Estimates, from a fitted model

For each compound: ML-estimated fundamental gap [eV]; ML-estimated thermal conductivity κ [W m⁻¹ K⁻¹]; ML-estimated volume per atom [Å³/atom]
Cd$_{0.02}$Sn$_{0.98}$PHO$_{4}$, 4.2 1.6 12.9
Rb$_{2}$TeIn$_{6}$, 0.58 6.0 33
MnAgTbAs$_{2}$, 0.54 1.9 20
Ta$_{2}$Li$_{2}$O$_{3}$F$_{6}$, 5.4 2.0 11.8
Hf$_{0.25}$W$_{0.75}$S$_{2}$, 1.4 15 18.6
CdCaGeSe$_{4}$, 2.3 0.8 26
Ba0.98Mn0.02Se1.95, 1.6 1.0 33
InY$_{3}$S$_{6}$, 2.3 1.8 23
NaGe2BiO6, 3.5 1.7 13.8
GaAgGeO$_{4}$, 3.4 2.1 14.4
LiInCs$_{2}$Br$_{6}$, 3.8 0.46 33
Tl$_{4}$Sb$_{2}$Se$_{11}$, 1.1 0.57 28
Ba2As1.14Sb0.86O5, 3.0 1.4 18.3
BeK$_{2}$Te$_{2}$, 3.2 1.4 33
Sn$_{3}$W$_{0.4}$Mo$_{0.6}$O$_{6}$, 2.3 2.0 16.9
LiSe3, 1.3 1.3 23
LiNb$_{0.42}$Ta$_{0.58}$O$_{3}$, 4.0 3.8 10.5
Ba0.01Hg0.99MgS2, 2.4 1.2 24
Cs$_{0.08}$K$_{0.92}$I, 5.9 1.7 45
Rb$_{2}$SeBr$_{6}$, 2.1 0.56 32
Lu$_{0.56}$La$_{0.44}$VO$_{4}$, 3.4 5.5 13.7
Hf$_{0.06}$O$_{4}$TiZr$_{0.94}$, 3.6 3.1 11.2
CoAs$_{0.85}$P$_{0.15}$S, 0.51 10 14.5
Ti$_{2}$Ba$_{5}$Ge$_{2}$O$_{13}$, 4.0 1.6 15.6
CrAlS$_{3}$, 1.6 2.4 18.8
Ca$_{0.2}$Cd$_{0.8}$MnSi$_{2}$O$_{6}$, 4.3 3.2 11.7
Sr$_{3}$Bi$_{0.4452}$Pb$_{0.6148}$N$_{0.97}$O$_{0.05}$, 0.39 1.0 28
CoLaNO, 0.9 5.4 14.1
Rb$_{2}$BaSe$_{2}$H$_{4}$O$_{2}$, 3.5 1.0 20
FeLiSe$_{2}$O$_{6}$ (Pnma), 2.6 2.5 12.9
Sr$_{2}$BNbO$_{6}$, 3.7 2.3 13.0
Cd$_{3}$ZrSe$_{2}$Cl$_{6}$, 2.9 0.73 26